SiO2/HfO2 (amorphous, oxide dipole layer with Tb/La = 50/50) by ML-r2SCAN (remark: a learned potential made the glass; this method failed a lab check; the HfO2 is largely crystalline) -> shift in threshold voltage -0.540 V
SiO2/HfO2 (amorphous, oxide dipole layer with Tl/Sr = 75/25) by ML-r2SCAN (remark: a learned potential made the glass; this method failed a lab check; the HfO2 is largely crystalline) -> shift in threshold voltage -1.179 V
amorphous SiO2/HfO2 with an oxide layer of 75% B and 25% Ba by ML-r2SCAN (remark: a learned potential made the glass; this method failed a lab check; the HfO2 is largely crystalline) -> shift in threshold voltage -0.684 V
SiO2/HfO2 (amorphous, oxide dipole layer with Nd/Sr = 50/50) by ML-r2SCAN (remark: a learned potential made the glass; this method failed a lab check; the HfO2 is largely crystalline) -> shift in threshold voltage -0.931 V
SiO2/HfO2 (amorphous, oxide dipole layer with Pb/Th = 50/50) by ML-r2SCAN (remark: a learned potential made the glass; this method failed a lab check; the HfO2 is largely crystalline) -> shift in threshold voltage -0.616 V
SiO2/HfO2 (amorphous, oxide dipole layer with Yb/Zr = 50/50) by ML-r2SCAN (remark: a learned potential made the glass; this method failed a lab check; the HfO2 is largely crystalline) -> shift in threshold voltage -0.148 V
SiO2/HfO2 (amorphous, oxide dipole layer with Sc/Nb = 75/25) by ML-r2SCAN (remark: a learned potential made the glass; this method failed a lab check; the HfO2 is largely crystalline) -> shift in threshold voltage -0.095 V
SiO2/HfO2 (amorphous, oxide dipole layer with Pr/In = 75/25) by ML-r2SCAN (remark: a learned potential made the glass; this method failed a lab check; the HfO2 is largely crystalline) -> shift in threshold voltage -0.521 V
SiO2/HfO2 (amorphous, oxide dipole layer with La/Be = 75/25) by ML-r2SCAN (remark: a learned potential made the glass; this method failed a lab check; the HfO2 is largely crystalline) -> shift in threshold voltage -0.515 V
SiO2/HfO2 (amorphous, oxide dipole layer with Y/C = 75/25) by ML-r2SCAN (remark: a learned potential made the glass; this method failed a lab check; the HfO2 is largely crystalline) -> shift in threshold voltage -0.385 V
SiO2/HfO2 (amorphous, oxide dipole layer with Zr/Dy = 75/25) by ML-r2SCAN (remark: a learned potential made the glass; this method failed a lab check; the HfO2 is largely crystalline) -> shift in threshold voltage -0.156 V
amorphous SiO2/HfO2 with an oxide layer of 50% Ga and 50% Tm by ML-r2SCAN (remark: a learned potential made the glass; this method failed a lab check; the HfO2 is largely crystalline) -> shift in threshold voltage -0.078 V
SiO2/HfO2 (amorphous, oxide dipole layer with Pm/Ag = 75/25) by ML-r2SCAN (remark: a learned potential made the glass; this method failed a lab check; the HfO2 is largely crystalline) -> shift in threshold voltage -0.773 V
SiO2/HfO2 (amorphous, oxide dipole layer with Nb/La = 50/50) by ML-r2SCAN (remark: a learned potential made the glass; this method failed a lab check; the HfO2 is largely crystalline) -> shift in threshold voltage -0.374 V
amorphous SiO2/HfO2 with an oxide layer of 75% Zr and 25% Rb by ML-r2SCAN (remark: a learned potential made the glass; this method failed a lab check; the HfO2 is largely crystalline) -> shift in threshold voltage -0.674 V
SiO2/HfO2 (amorphous, oxide dipole layer with Cs/Sr = 75/25) by ML-r2SCAN (remark: a learned potential made the glass; this method failed a lab check; the HfO2 is largely crystalline) -> shift in threshold voltage -2.056 V
amorphous SiO2/HfO2 interface with 3.6×10¹⁴ cations per cm² (50% Ce, 50% Cs) added as an oxide layer by ML-r2SCAN (remark: a learned potential made the glass; this method failed a lab check; the HfO2 is largely crystalline) -> shift in threshold voltage -1.010 V
SiO2/HfO2 (amorphous, oxide dipole layer with Te/Sc = 75/25) by ML-r2SCAN (remark: a learned potential made the glass; this method failed a lab check; the HfO2 is largely crystalline) -> shift in threshold voltage -0.703 V
amorphous SiO2/HfO2 with an oxide layer of 75% Ba and 25% Ge by ML-r2SCAN (remark: a learned potential made the glass; this method failed a lab check; the HfO2 is largely crystalline) -> shift in threshold voltage -1.127 V
SiO2/HfO2 (amorphous, oxide dipole layer with Ba/Sr = 75/25) by ML-r2SCAN (remark: a learned potential made the glass; this method failed a lab check; the HfO2 is largely crystalline) -> shift in threshold voltage -1.325 V
SiO2/HfO2 (amorphous, oxide dipole layer with Sm/W = 75/25) by ML-r2SCAN (remark: a learned potential made the glass; this method failed a lab check; the HfO2 is largely crystalline) -> shift in threshold voltage -0.359 V
SiO2/HfO2 (amorphous, oxide dipole layer with Nd/V = 75/25) by ML-r2SCAN (remark: a learned potential made the glass; this method failed a lab check; the HfO2 is largely crystalline) -> shift in threshold voltage -0.436 V
amorphous SiO2/HfO2 with an oxide layer of 75% Te and 25% P by ML-r2SCAN (remark: a learned potential made the glass; this method failed a lab check; the HfO2 is largely crystalline) -> shift in threshold voltage -0.915 V
SiO2/HfO2 (amorphous, oxide dipole layer with Th/Lu = 75/25) by ML-r2SCAN (remark: a learned potential made the glass; this method failed a lab check; the HfO2 is largely crystalline) -> shift in threshold voltage -0.329 V
SiO2/HfO2 (amorphous, oxide dipole layer with C/Ho = 75/25) by ML-r2SCAN (remark: a learned potential made the glass; this method failed a lab check; the HfO2 is largely crystalline) -> shift in threshold voltage -0.487 V
SiO2/HfO2 (amorphous, oxide dipole layer with Th/Sc = 75/25) by ML-r2SCAN (remark: a learned potential made the glass; this method failed a lab check; the HfO2 is largely crystalline) -> shift in threshold voltage -0.336 V
SiO2/HfO2 (amorphous, oxide dipole layer with Eu/In = 50/50) by ML-r2SCAN (remark: a learned potential made the glass; this method failed a lab check; the HfO2 is largely crystalline) -> shift in threshold voltage -0.300 V
amorphous SiO2/HfO2 with an oxide layer of 50% Nb and 50% V by ML-r2SCAN (remark: a learned potential made the glass; this method failed a lab check; the HfO2 is largely crystalline) -> shift in threshold voltage -0.267 V
amorphous SiO2/HfO2 with an oxide layer of 75% Zr and 25% Mo by ML-r2SCAN (remark: a learned potential made the glass; this method failed a lab check; the HfO2 is largely crystalline) -> shift in threshold voltage -0.143 V
SiO2/HfO2 (amorphous, oxide dipole layer with Al/Pr = 75/25) by ML-r2SCAN (remark: a learned potential made the glass; this method failed a lab check; the HfO2 is largely crystalline) -> shift in threshold voltage -0.139 V
amorphous SiO2/HfO2 with an oxide layer of 75% Ge and 25% Ba by ML-r2SCAN (remark: a learned potential made the glass; this method failed a lab check; the HfO2 is largely crystalline) -> shift in threshold voltage -0.517 V
amorphous SiO2/HfO2 with an oxide layer of 75% La and 25% Ti by ML-r2SCAN (remark: a learned potential made the glass; this method failed a lab check; the HfO2 is largely crystalline) -> shift in threshold voltage -0.496 V